Surrogate-model predictions

| Crystal | Space group | Case | Theory | Remark | Result |
|---|---|---|---|---|---|
| ZnS | F-43m | interstitial Ti diffusion, zinc-blende, charge +2 | estimated r2SCAN | - | migration energy 1.2 eV |
| HfSiO4 | I41/amd | W on interstitial sites, q = 0, zircon-type | ML-predicted r2SCAN | - | diffusion barrier 1.18 eV |
| antiferrodistortive SrTiO3 | - | 1NN complex of one Lu atom in place of a host Ti atom with the Ti monovacancy | estimated HSE06 | - | binding energy for E_F pinned at mid-gap -0.23 eV |
| bulk 2H-WSe2 | - | Hf at a site normally held by W with Sn at a site normally held by W as its nearest neighbour | ML-predicted HSE06 | shallow levels aren't counted | transition level above valence band (-2/-3) 1.19 eV |
| diamond-cubic Ge | Fd-3m | Ag on Ge's site next to interstitial vanadium (V, which isn't a vacancy) | surrogate HSE | - | binding energy (positive if they attract) (Ag_Ge(-2) + vanadium_i(+1) → Ag_Ge–vanadium_i(-1)) 1.35 eV |
| bulk 2H-WS2 | - | one Ca atom in place of a host W atom next to substitutional Se on the S site | ML-HSE06 | - | binding energy (positive if they attract) (Fermi level at the conduction band's bottom) -0.07 eV |
| wurtzite ZnO | - | Mn on the Zn sublattice as a nearest neighbour of the P-on-Zn substitution | ML-predicted HSE06 | - | neutral-state association energy 0.35 eV |
| diamond | - | Si-on-C substitution adjacent to the C_i defect | estimated HSE06 | - | stabilization energy of the pair in Si_C(0) + C_i(+1) → Si_C–C_i(+1) 1.29 eV |
| zinc-blende CdTe | - | Br_Te-Cl_Te pair | ML-predicted HSE06 | - | binding energy, neutral complex from neutral partners 0.1 eV |
| rutile SnO2 | - | Cu at an interstitial site immediately neighbouring In occupying one Sn site | ML-predicted HSE06 | - | binding energy of the complex formed via In_Sn(0) + Cu_i(+2) → In_Sn–Cu_i(+2) 1.18 eV |
| rutile TiO2 | P42/mnm | nearest-neighbour pair of one Li atom in an interstitial position and substitutional Lu on the Ti site | surrogate HSE06 | - | charge-neutral pair binding energy 3.02 eV |
| 3C-SiC | F-43m | Al_Si-Al_Si complex | ML-estimated HSE06 | - | binding energy associated with Al_Si(0) + Al_Si(0) → Al_Si–Al_Si(0) 0.17 eV |
| InGaZnO4 | P2/m | As at a Ga site paired with an Y_Zn substitution, an ordered alloy | surrogate HSE06 | shallow levels aren't counted | transition level above valence band (+3/+1) 2.35 eV |
| bixbyite In2O3 | - | N replacing an O atom paired with S on the O site | ML-estimated HSE06 | - | stabilization energy of the pair in N_O(-1) + S_O(0) → N_O–S_O(-1) 0.15 eV |
| cubic Y2O3 | Ia-3 | single Ni atom replacing Y and Na on the Y sublattice on neighbouring sites | surrogate HSE06 | - | charge-conserving binding energy for Na_Y(0) + Ni_Y(+1) → Na_Y–Ni_Y(+1) 0.98 eV |
| beta-Ga2O3 | C2/m | complex of tin substituting for gallium and tellurium substituting for oxygen | estimated HSE06 | shallow levels aren't counted | ε(+5/+3) above the valence band maximum 0.54 eV |